Machine-learning estimates, not calculations

compound	theory	remark	work of separation W_sep [J m⁻²]
CsCl-type HoHg(110) with a L12 ThRh3(110) overlayer	ML-estimated r2SCAN+rVV10	-	3.66
ferroelectric orthorhombic HfO2(110) with a monoclinic ZrTe3(001) overlayer	ML-estimated r2SCAN+rVV10	this method failed a lab check: work of separation	0.62
cubic PbTe(100) with a β′-TaRu(101) overlayer	ML-estimated r2SCAN+rVV10	this method failed a lab check: work of separation	1.96
Pm-3m LaPb3(111) on Fm-3m LiCl(100)	ML-estimated r2SCAN+rVV10	this method failed a lab check: work of separation	0.36
hexagonal LiPd(0001) with a cubic PdCu3(110) overlayer	ML-estimated r2SCAN+rVV10	-	2.77
Pm-3m TiTc(110) on I-42d CdSnP2(101)	ML-estimated r2SCAN+rVV10	this method failed a lab check: work of separation	2.7
P-6m2 WN(0001) on P41212 SiO2(001)	ML-estimated r2SCAN+rVV10	this method failed a lab check: work of separation	2.56
hexagonal MoN(10-10) with a cubic YMg(110) overlayer	ML-estimated r2SCAN+rVV10	-	3.21
YB2(10−11) covered by Au(001)	ML-estimated r2SCAN+rVV10	this method has passed no lab check, and failed one on pairs that react	2.85
Pm-3m CoAl(110) on P-3m1 Pr2O3(01-11)	ML-estimated r2SCAN+rVV10	this method failed a lab check: work of separation	1.39
orthorhombic GeSe(100) with a trigonal Ta2C(10-10) overlayer	ML-estimated r2SCAN+rVV10	this method failed a lab check: work of separation	2.8
monoclinic HgCdO2(010) with a B27-TiB(001) overlayer	ML-estimated r2SCAN+rVV10	this method failed a lab check: work of separation	4.44
monoclinic ZrS3(001) with a fcc Au(100) overlayer	ML-estimated r2SCAN+rVV10	this method failed a lab check: work of separation	0.57
P4/nmm PbBrF(001) on R-3m RbErS2(0001)	ML-estimated r2SCAN+rVV10	-	0.21
tetragonal HgCdTe2(112) [zincblende (110)] with a fcc Pd(110) overlayer	ML-estimated r2SCAN+rVV10	this method failed a lab check: work of separation	2.35
ThO2(110) covered by Li(110)	ML-estimated r2SCAN+rVV10	this method failed a lab check: a work of adhesion's change between two substrates	1.09
tetragonal Nb3Si2(100) with an orthorhombic W2C(101) overlayer	ML-estimated r2SCAN+rVV10	-	5.2
Fm-3m HgF2(110) on Fm-3m PbSe(110)	ML-estimated r2SCAN+rVV10	-	0.96
P4/nmm PaAs2(001) on Pa-3 RuS2(100)	ML-estimated r2SCAN+rVV10	this method failed a lab check: work of separation	1.99
cubic Ca(100) with a B27-TiB(101) overlayer	ML-estimated r2SCAN+rVV10	-	2.32
trigonal CaMg2N2(0001) with a rhombohedral Ni3Se2(10-11) overlayer	ML-estimated r2SCAN+rVV10	this method failed a lab check: work of separation	1.03
orthorhombic As2O5(101) with an orthorhombic Hf3AlN(010) overlayer	ML-estimated r2SCAN+rVV10	this method failed a lab check: work of separation	6.48
MoB(112) covered by Os(0001)	ML-estimated r2SCAN+rVV10	this method has passed no lab check, and failed one on pairs that react	5.32
tetragonal Ti5Se4(110) with a hexagonal AlB2(10-12) overlayer	ML-estimated r2SCAN+rVV10	-	1.31
tetragonal ZrSiS(001) with a bcc W(110) overlayer	ML-estimated r2SCAN+rVV10	-	2.25
rhombohedral GeSb2Te4(0001) with a cubic K2SiF6(111) overlayer	ML-estimated r2SCAN+rVV10	-	0.17
C54-type TiSi2(111) covered by W(110)	ML-estimated r2SCAN+rVV10	this method has passed no lab check, and failed one on pairs that react	4.09
hexagonal LaSeF(10-14) with a cubic RuAl(100) overlayer	ML-estimated r2SCAN+rVV10	this method failed a lab check: work of separation	2.22
α-CdP2(100) with an orthorhombic CrB(021) overlayer	ML-estimated r2SCAN+rVV10	this method failed a lab check: work of separation	2.37
trigonal SrZn2P2(0001) with a fcc Au(100) overlayer	ML-estimated r2SCAN+rVV10	this method failed a lab check: work of separation	1.51
orthorhombic Ni3B(001) with a tetragonal NbTe4(100) overlayer	ML-estimated r2SCAN+rVV10	-	1.82
zinc-blende AlSb(110) with a hexagonal VP(10-10) overlayer	ML-estimated r2SCAN+rVV10	this method failed a lab check: work of separation	1.41